Estimates, from a fitted model

Columns: ML-estimated thermal conductivity [W/(m K)]; ML-estimated bulk modulus B [GPa]
AlTlS₂ | 1.05, 33
CaTaZnLaS₆ | 0.82, 62
AgScTe2 | 1.00, 47
K₂TlI₃ | 0.484, 12
KHBr₂ | 1.12, 13
RbMgBi | 2.57, 23
Gd₂Ti₄Fe₆O₁₇ | 2.03, 160
InOCl | 6.3, 37